formula & space group & system & method & remark & result \\
\hline
β-Al$_{1.5}$Ga$_{0.5}$O$_{3}$–β-AlIn$_{0.5}$Ga$_{0.5}$O$_{3}$ heterointerface, (−201) orientation, at the in-plane lattice constant of β-Al$_{0.5}$Ga$_{1.5}$O$_{3}$ & - & - & an ML model of a dielectric-dependent hybrid + SOC & this method failed a lab check & valence band offset (first layer relative to the second layer) -0.66 eV \\
NiW2O6 & P42/mnm & - & ML-HSE06 & - & predicted band gap 1.71 eV \\
Zr$_{8}$Ti$_{4}$Tl$_{2}$InTe$_{17}$ & R-3m & V$_\text{Te}^{0}$ defect, under tellurium-rich conditions & ML-r2SCAN+rVV10 & - & ΔE$_{f}$ 3.28 eV \\
amorphous Mg0.6Ta0.4O1.6 on GaN & - & - & ML-r2SCAN with hybrid band edges & a learned potential made the glass; this method failed a lab check & conduction band offset (CBO, the insulator relative to the semiconductor) 1.69 eV \\
PbTe(100)/Rb$_{2}$MgH$_{4}$(001) (I4/mmm) stack & - & - & ML-r2SCAN+rVV10 & this method failed a lab check & W$_{sep}$ 0.29 J/m² \\
LaNi$_{2}$(111)/MgAl$_{2}$Se$_{4}$(0001) stack & - & - & ML-r2SCAN+rVV10 & this method failed a lab check & W$_{sep}$ 0.75 J/m² \\
cuspidine (Ca$_{4}$Si$_{2}$O$_{7}$F$_{2}$) & - & Mn$_\text{Ca}$ defect & ML-r2SCAN with HSE06 band edges & further charges may be stable & ε(+/0) − E$_{v}$ 2.28 eV \\
LaScPt$_{2}$ & Pmmn & (001) surface & ML-r²SCAN & - & surface formation energy 0.82 J/m² \\
Co(SmF$_{4}$)$_{2}$ & C2/c & - & ML-r2SCAN+U+rVV10 and HSE06 & - & static dielectric constant κ 8.9 \\
HfRh$_{3}$ contact to F-terminated diamond(001) & - & - & ML-r²SCAN & - & interface energy -2.00 J/m² \\
MgB2 on InGaAs2(001) & - & - & ML-r²SCAN & - & interface energy 0.69 J/m² \\
OsTc$_{2}$O$_{8}$ & P-3m1 & (01-11) surface & an ML model of the study of adsorption in HSE06+D4 (starting from r2SCAN's structures) & - & ΔE$_{ads}$ of F (HSE06-D4) -0.02 eV \\
Al$_{2}$Ge$_{2}$O$_{5}$(OH)$_{4}$ bilayer (space group No. 1) & - & - & ML-r2SCAN+rVV10 & this method failed a lab check & work of separation W$_{sep}$ 0.402 J/m² \\
LaZn contact to diamond(111) & - & - & ML-r2SCAN with HSE06 band edges & this method failed a lab check & Schottky barrier height for electrons 4.15 eV \\
AcBiOTe2 & P2/c & - & ML-r²SCAN & - & electron effective mass 0.266 mₑ \\
amorphous Si87La13 oxynitride with 6% N & - & - & ML-r²SCAN & a learned potential made the glass & formation energy E$_{f}$ -2.87 eV/atom \\
Al$_{0.6875}$Ga$_{0.3125}$As–ZnS$_{0.6875}$Te$_{0.3125}$ heterointerface, (110) orientation, at the in-plane lattice constant of In$_{0.1875}$Al$_{0.5625}$Ga$_{0.25}$As & - & - & ML-HSE06 + SOC & this method failed a lab check & valence band offset (first layer relative to the second layer) 0.29 eV \\
Immm Ti3B4(001) on R-3m NaN3(01-12) & - & - & ML-r2SCAN+rVV10 with HSE06 band edges & this method failed a lab check & Schottky barrier height for electrons 1.48 eV \\
Al$_{2}$VS$_{4}$ & P-3m1 & (10-13) surface, from the bulk band edges & ML-r²SCAN & - & VBM depth below vacuum 4.61 eV \\
SrIn$_{2}$Se$_{4}$ & Fddd & N$_\text{Se}$ defect & ML-r2SCAN+rVV10 with HSE06 band edges & further charges may be stable & ε(0/-) − E$_{v}$ 0.84 eV \\
amorphous Si-Ti-O (cation ratio Si:Ti = 89:11) & - & - & ML-r²SCAN & a learned potential made the glass & predicted band gap E$_{g}$ including band-tail states 4.07 eV \\
Pb$_{3}$Sn$_{2}$Bi$_{4}$ & C2/m & - & ML-r2SCAN+rVV10 & - & formation energy from the elements 0.05 eV/atom \\
Cu$_{5}$PdSe$_{4}$ & P-4 & (101) surface & ML-r²SCAN & - & surface formation energy 0.43 J/m² \\
Hf$_{17}$Y$_{9.4}$La$_{5.7}$Ca$_{5.7}$O$_{62.3}$ glass & - & - & ML-r2SCAN with HSE06's shift & a learned potential made the glass; this method failed a lab check & predicted Tauc gap 5.47 eV \\
PrZr2Cl11 & Ibam & - & ML-HSE06 & - & optical permittivity ε$_{opt}$ 3.16 \\
AgBS$_{2}$ & R3c & (11-20) surface, from the bulk band edges & ML-HSE06 & - & VBM depth below vacuum 6.07 eV \\
MgBaSnO4 & R32 & - & ML-r²SCAN & - & lattice contribution to the thermal conductivity at 300 K (directional average, single isotope per element, r2SCAN + BTE) 4.5 W/(m·K) \\
crystalline Cu3Tc on amorphous ZrO2 with 4.5 O/nm² between them & - & - & ML-r²SCAN & a learned potential made the glass; this method failed a lab check & eWF 4.94 eV \\
La$_{29.4}$Ti$_{8.8}$O$_{61.8}$ glass & - & - & ML-r²SCAN & a learned potential made the glass & static dielectric constant 25.2 \\
Fd-3m C(110) on R-3m Bi2Se3(0001) & - & - & ML-r2SCAN+rVV10 & this method failed a lab check & W$_{sep}$ 0.44 J/m² \\
CdInSbTe & Pmn2$_{1}$ & (010) surface & ML-r2SCAN+rVV10 & - & VBM depth below vacuum 4.97 eV \\
BaMgZnS$_{3}$ & Cmcm & (010) surface & ML-r²SCAN & - & VBM depth below vacuum 4.30 eV \\